Calculated results with some random noise added

approximate HSE06 gives Ga at a site normally held by Hf and Al on the Hf sublattice side by side in Hf0.5Zr0.5O2 in hafnia's polar orthorhombic form, with Hf and Zr in alternate (001) planes (remark: the host may rearrange around Al_Hf–Ga_Hf(0)) a E_B (neutral) of 1.28 eV.
approximate r2SCAN predicts that H interstitial with charge -1 in ZrSiO4 (zircon-type) has a diffusion barrier (in all three dimensions) of 0.9 eV.
approximate HSE06 predicts that a complex of an Y_Al substitution and Zr in place of one Al atom in wurtzite AlN (P63mc) has a ε(+1/0) − E_V of 4.37 eV.
approximate HSE06 gives the Cl_O substitutional defect and the H interstitial on neighbouring sites in monoclinic ZrO2 (remark: at or just beyond a band edge in HSE06) a -1/-2 level relative to the VBM of 5.36 eV.